Estimates, from a fitted model

# ML-estimated melting temperature [kelvin]; ML-estimated coefficient of linear thermal expansion [ppm/°C]; ML-estimated room-temperature thermal conductivity [W/(m K)]; ML-estimated volume per atom [Å³]
Br7K3Pd2 | 679 43.5 0.89 32.6
cubic Ba17Se15 (Pm-3m) | 2012 15.7 3.77 35.4
AlF8RbSn2 | 698 23.7 0.98 16.54
HoTi2 | 1601 9.0 10.4 21.6
K2MgO2 | 1320 20.4 2.82 17.09
Cd2Rb | 570 36.0 11.0 33.3
Ba6EuCo3Te3O19 | 1741 11.1 2.20 13.97
ISb | 594 31.2 0.92 37.5
Sr2Fe2RhF13 | 973 15.7 1.42 13.26
La7TaO13 | 2357 10.4 2.15 16.11
NaSc(PSe3)2 (P-31c) | 1038 16.7 1.71 25.6
AsH5 | 158 33.7 3.50 12.83
I5Pb2Tl | 656 29.9 0.336 39.7
P3Y | 1484 9.7 3.84 19.45
La2ZnAu | 1157 13.7 9.0 27.0
Bi2Br8Sn | 501 27.7 0.380 35.3
Te2Yb | 1507 15.7 7.6 29.5
CdGeS4Zn2 | 1201 8.2 1.61 21.8
hexagonal F2 (P63/mmc) | 76.5 43.2 2.47 15.11
Sr2P2GeBi2O12 | 1381 10.6 1.07 13.76
CsO3 (Pm-3m) | 574 39.8 0.94 21.3
GeHg | 458 24.7 19.3 22.4
Ti5As3 (P63/mcm) | 2125 11.7 4.27 16.09
BeCl4K2 | 771 37.2 1.30 26.0